Surrogate-model predictions for possibly hypothetical materials (not calculations).

With ML-r²SCAN+rVV10 with HSE06 band edges, we obtain for orthorhombic ZnGeN2(100) on top of hexagonal MgTe(10-10) a valence offset (film less substrate) of -0.86 eV.
With ML-r²SCAN+rVV10 with HSE06 band edges, we obtain for cubic KCl(100) on top of monoclinic MgV2O6(001) a valence offset (film less substrate) of -0.11 eV.
Calculations on tetragonal BiOI(001) on top of SiO2(001) [I-42d] with ML-r²SCAN+rVV10 with HSE06 band edges yield a valence offset (film less substrate) of 2.27 eV.
Calculations on hexagonal CaP(10-10) on top of rhombohedral RbDyO2(0001) with ML-r²SCAN+rVV10 with HSE06 band edges (remark: 4f levels left out) yield a valence offset (film less substrate) of -0.05 eV.
Calculations on orthorhombic InSbS3(001) on top of orthorhombic perovskite BaTiO3(100) with ML-r²SCAN+rVV10 with HSE06 band edges yield a valence offset (film less substrate) of 0.89 eV.
With ML-r²SCAN+rVV10 with HSE06 band edges, we obtain for I4/mmm Ba2ZnN2(001) on Fm-3m SrO(100) a valence offset (film less substrate) of 2.27 eV.
Calculations on Cmc21 Sr2Nb2O7(010) on I4/mmm Ba2SnO4(001) with ML-r²SCAN+rVV10 with HSE06 band edges yield a valence offset (film less substrate) of -1.72 eV.
With ML-r²SCAN+rVV10 with HSE06 band edges, we obtain for hexagonal TlInS2(0001) on top of B1 MgO(100) a valence offset (film less substrate) of 2.13 eV.
Calculations on orthorhombic AlGaN2(100) [wurtzite (11-20)] on top of tetragonal CsAuCl3(001) with ML-r²SCAN+rVV10 with HSE06 band edges yield a valence offset (film less substrate) of -0.27 eV.
Calculations on Pnma NaMgF3(001) on Pm-3m LaAlO3(110) with ML-r²SCAN+rVV10 with HSE06 band edges yield a valence offset (film less substrate) of -3.29 eV.
Calculations on P63/mmc WS2(0001) on P-4m2 HgCdTe2(001) [zincblende (100)] with ML-r²SCAN+rVV10 with HSE06 band edges yield a valence offset (film less substrate) of -0.44 eV.
Calculations on cubic NaCl(100) on top of tetragonal CuInSe2(101), lattice match 2 with ML-r²SCAN+rVV10 with HSE06 band edges yield a valence offset (film less substrate) of -2.61 eV.